Machine-learning estimates, not calculations

ML-HSE06 gives a Cd_Ga substitution beside substitutional Be on the Ga sublattice in zinc-blende GaAs a binding energy (positive if they attract) (Fermi level at the conduction band's bottom) of -0.24 eV.
ML-predicted HSE06 predicts that one Sr atom in place of a host Si atom next to the Nb_Si substitutional defect in Si2N2O [Cmc21] has a binding energy at E_F = the conduction band's bottom of -0.83 eV.
estimated HSE06 gives the Ba-on-Zr substitution in the first coordination shell of As on the O sublattice in Hf0.5Zr0.5O2 in hafnia's polar orthorhombic form, with Hf and Zr in alternate (001) planes a binding energy (positive if they attract) (between neutral defects) of 3.19 eV.
surrogate HSE06 gives Li on the Cu site next to interstitial Fe in cuprite Cu2O a neutral-state association energy of 0.14 eV.